Learned estimates of DFT results for materials that may not exist (not first-principles results)

When an In0.8125Al0.1875As0.4375Sb0.5625/InxGa1−xSb (x = 0.75) heterostructure (substrate: In0.625Ga0.375Sb(001)) is calculated with ML-HSE06+SOC (remark: this method failed a lab check), the valence band lineup (In0.8125Al0.1875As0.4375Sb0.5625 measured from In0.75Ga0.25Sb) is -0.24 eV.